# Predictions of a model fitted to DFT for materials that may not exist (not calculations)

Formula  Space group  Method  Remark  Predicted least direct gap [eV]
orthorhombic Ge<sub>2</sub>S<sub>12</sub>Sn<sub>3</sub>Sr<sub>4</sub>Y<sub>2</sub>  Cmm2, orthorhombic  ML-DFT-HSE06  -  1.74
rhombohedral GaMoO<sub>4</sub>Zn  R3m, rhombohedral  ML-r2SCAN+U  -  1.98
tetragonal Pd<sub>2</sub>Se<sub>4</sub>Si  I4/m, tetragonal  ML-r2SCANh  -  1.82
rhombohedral ILaO  R-3m, rhombohedral  ML-optB86b-vdW  -  2.84
Mg3Ti3Ag6Se4O8  P-1  ML-GW (G₀W₀@r2SCAN)  -  1.97
orthorhombic BaClCuO<sub>2</sub>  Cmcm, orthorhombic  ML-DFT-HSE06  -  3.07
rhombohedral Cr<sub>3</sub>O<sub>7</sub>V  R3m, rhombohedral  ML-r2SCAN+U  -  1.88
tetragonal F<sub>4</sub>Na<sub>2</sub>Pb  I4/mmm, tetragonal  ML-DFT-r2SCAN  -  4.67
Ag2Bi2O2SeS  P4mm  ML-DFT-r2SCAN  -  1.09
C5H6AgNO3  P21  ML-DFT-HSE06  -  4.93
orthorhombic Ba<sub>5</sub>Sb<sub>2</sub>Te<sub>2</sub>  Cmce, orthorhombic  ML-r2SCAN+rVV10  -  1.01
monoclinic S<sub>4</sub>Se<sub>2</sub>TbV<sub>2</sub>  Pc, monoclinic  ML-DFT-HSE06  4f levels left out  1.14
YbSbS₄  I4₁/acd  ML-DFT-HSE06  -  1.90
rhombohedral HoRbTe<sub>2</sub>  R-3m, rhombohedral  ML-r2SCAN+rVV10  4f levels left out  2.56
rhombohedral B<sub>6</sub>CaHf<sub>3</sub>O<sub>18</sub>Sr<sub>2</sub>  R3, rhombohedral  ML-PBE0  -  7.71
tetragonal BaK<sub>2</sub>S<sub>7</sub>U<sub>2</sub>  I4/mmm, tetragonal  ML-r2SCAN+rVV10  -  1.06
FeCuSbI  P21/c  ML-r2SCAN+rVV10  -  0.39
tetragonal C<sub>4</sub>S<sub>4</sub>  I-42m, tetragonal  ML-DFT-HSE06  -  3.76
Mg2Re2Te5  R-3  ML-DFT-r2SCAN  -  0.95
orthorhombic Cs<sub>4</sub>Mn<sub>2</sub>S<sub>7</sub>  Cmce, orthorhombic  ML-DFT-r2SCAN  -  0.76
monoclinic C<sub>9</sub>Li<sub>18</sub>O<sub>5</sub>Tc<sub>4</sub>  P2<sub>1</sub>, monoclinic  ML-DFT-HSE06  -  1.80
rhombohedral NaO<sub>6</sub>Sc<sub>2</sub>Ta  R3, rhombohedral  ML-DFT-r2SCAN  -  4.79
rhombohedral Na<sub>2</sub>O<sub>6</sub>SbTa  R3, rhombohedral  ML-GW (G₀W₀@r2SCAN)  -  5.83
K6Li2Ga2Ge13P17  Pnnm  ML-r2SCAN+rVV10  -  0.93
triclinic C<sub>32</sub>H<sub>30</sub>Mo<sub>4</sub>O<sub>10</sub>  P-1, triclinic  ML-r2SCAN+rVV10  -  1.92
triclinic C<sub>22</sub>H<sub>4</sub>F<sub>8</sub>O<sub>2</sub>  P-1, triclinic  ML-DFT-HSE06  -  2.58
rhombohedral FeH<sub>2</sub>O<sub>4</sub>Tl  R3m, rhombohedral  ML-DFT-HSE06  -  2.36
monoclinic K<sub>3</sub>MoN<sub>3</sub>  C2/m, monoclinic  ML-DFT-HSE06  -  2.60
trigonal GaGeS<sub>6</sub>SbSr<sub>2</sub>  P3<sub>2</sub>, trigonal  ML-DFT-r2SCAN  -  2.04
triclinic C<sub>22</sub>H<sub>22</sub>V<sub>6</sub>O<sub>4</sub>  P-1, triclinic  ML-r2SCAN+rVV10  -  1.48
rhombohedral BiBr<sub>2</sub>KO<sub>3</sub>Zn<sub>2</sub>  R32, rhombohedral  ML-GW (G₀W₀@r2SCAN)  -  5.43
monoclinic lithium pertechnetate (LiTcO<sub>4</sub>)  P2<sub>1</sub>/c, monoclinic  ML-r2SCAN+rVV10  -  3.70